ML estimates for materials that may not exist (not simulated directly)

crystal  symmetry  system  theory  remark  result
Cl1 Cr1 La1 O4  C2/m, no. 12  -  ML-DFT (r2SCAN)  -  electronic permittivity by r2SCAN 3.65
NaTlGa5Se4S7  C2/m  -  ML-r2SCAN+rVV10  -  estimated band gap 0.21 eV
ZnGaAsS  R3m  Ni on Ga's site  ML-r2SCAN with HSE06 band edges  further charges may be stable  transition level above valence band (0/-1) 0.50 eV
non-crystalline SnO₂-WO₃-Ga₂O₃-SiO₂ (molar ratio 69.1:22:4.7:4.2)  -  -  ML-DFT (r2SCAN)  a learned potential made the glass  static dielectric constant 13.3
sodium niobate–LaAlₓSc₁₋ₓO₃ (x = 0.5) heterointerface, coherently strained to (001)-oriented SrTiO₃  -  -  an ML model of a dielectric-dependent hybrid with spin–orbit coupling  this method failed a lab check  hole barrier from the first layer into the second -0.01 eV
GaAs/In0.3125Al0.6875As0.3125P0.6875 on In0.25Ga0.75P(001)  -  -  ML-HSE06 with spin–orbit coupling  this method failed a lab check  hole barrier from the first layer into the second 0.69 eV
C6H6N2O2S  P21/c  -  ML-r2SCAN+rVV10  -  hole mass 6.5 m_e
Cr2 Fe1 O8 Zn1  C2/m, no. 12  -  ML-r2SCAN+U  -  mean electron mass 2.53 m_e
AgScTi2Se6  P-31m  (0001) surface  ML-RPBE  -  adsorption energy of H by RPBE 1.01 eV
K2 O6 Rh2 Sn1  P2₁/m, no. 11  -  ML-DFT (r2SCAN)  -  mean electron mass 1.84 m_e
amorphous Si63Hf31Sr6 oxide  -  -  ML-r2SCAN+rVV10  a learned potential made the glass  formation energy -3.21 eV/atom
Ga  Im-3m  dilute Sb solute  ML-DFT (r2SCAN)  -  heat of solution from its element 0.83 eV